Properties predicted by machine learning for known or invented materials.

Si17.2Al11.7B7.7O63.4 glass | ML-r2SCAN+rVV10 (remark: a learned potential made the glass) | density: 2.31 g/cm³
amorphous Mg74Si26 oxynitride with 54% N | ML-r2SCAN+rVV10 (remark: a learned potential made the glass) | density: 2.87 g/cm³